Estimated by a model fitted to DFT

Pm-3m YB6(110) on C2/m TaAs2(20-1) by ML-predicted r2SCAN+rVV10 -> interfacial work of separation 1.9 J/m²
Ta(110) on W2C(111) (ζ-Fe2N structure) by ML-predicted r2SCAN+rVV10 (remark: this method has passed no lab check, and failed one on pairs that react) -> interfacial work of separation 4.6 J/m²
film of Cd(0001) on SiC(110) [F-43m] by ML-predicted r2SCAN+rVV10 (remark: this method failed a lab check: work of separation) -> interfacial work of separation 1.3 J/m²
I4/mmm WSi2(001) on P42/mnm ZnF2(100) by ML-predicted r2SCAN+rVV10 (remark: this method failed a lab check: work of separation) -> interfacial work of separation 1.7 J/m²
Cr(110)/WSi2(101) stack by ML-predicted r2SCAN+rVV10 (remark: this method has passed no lab check, and failed one on pairs that react) -> interfacial work of separation 4.1 J/m²
P63/mmc Cd(10-10) on I4/mcm Hf2Ge(211) by ML-predicted r2SCAN+rVV10 -> interfacial work of separation 2.2 J/m²
film of Hf5Ge3(10-10) on YScO3(001) by ML-predicted r2SCAN+rVV10 (remark: this method failed a lab check: work of separation) -> interfacial work of separation 2.8 J/m²
film of Ti5Te4(110) on HgIn(01-12) by ML-predicted r2SCAN+rVV10 -> interfacial work of separation 0.7 J/m²
film of c-BN(110) on BaF2(110) by ML-predicted r2SCAN+rVV10 -> interfacial work of separation 0.8 J/m²
film of HfSi(110) on Ti9Se2(010) by ML-predicted r2SCAN+rVV10 -> interfacial work of separation 2.3 J/m²
film of V3Sb(110) on FeP2(010) by ML-predicted r2SCAN+rVV10 (remark: this method failed a lab check: work of separation) -> interfacial work of separation 5.1 J/m²
film of V3Ge(100) on tetragonal MoO2(100) by ML-predicted r2SCAN+rVV10 -> interfacial work of separation 3.2 J/m²
film of ScGe2(010) on Zr5Si3(10-10) by ML-predicted r2SCAN+rVV10 -> interfacial work of separation 3.9 J/m²
film of ThSe(100) on MgCu2(100) by ML-predicted r2SCAN+rVV10 -> interfacial work of separation 1.6 J/m²
film of rhombohedral Al2O3(01-12) on Sr3P2O8(0001) by ML-predicted r2SCAN+rVV10 -> interfacial work of separation 1.2 J/m²
film of Ag(111) on hexagonal CdS(0001)B by ML-predicted r2SCAN+rVV10 (remark: this method failed a lab check: work of separation) -> interfacial work of separation 1.1 J/m²
P4/mmm FePt(101) on R-3m KLaS2(10-14) by ML-predicted r2SCAN+rVV10 (remark: this method failed a lab check: work of separation) -> interfacial work of separation 1.1 J/m²
film of CaMg2N2(10-11) on monoclinic HfO2(10-1) by ML-predicted r2SCAN+rVV10 -> interfacial work of separation 1.7 J/m²
film of Mo3B2(201) on Cs(110) by ML-predicted r2SCAN+rVV10 -> interfacial work of separation 1 J/m²
film of Nb(110) on Ge2Sb2Te5(0001) by ML-predicted r2SCAN+rVV10 (remark: this method failed a lab check: work of separation) -> interfacial work of separation 2.3 J/m²
film of HfSi(110) on RbCaF3(110) by ML-predicted r2SCAN+rVV10 (remark: this method failed a lab check: work of separation) -> interfacial work of separation 1 J/m²
P21/c MoO2(100) on Pnma Ni2Ge(001) by ML-predicted r2SCAN+rVV10 -> interfacial work of separation 1.9 J/m²
P-3m1 SrMg2As2(0001) on Fm-3m BaF2(111) by ML-predicted r2SCAN+rVV10 -> interfacial work of separation 1.2 J/m²
CuZn(110) on WC-ended W2C(110) (ζ-Fe2N structure) by ML-predicted r2SCAN+rVV10 (remark: this method has passed no lab check, and failed one on pairs that react) -> interfacial work of separation 3.2 J/m²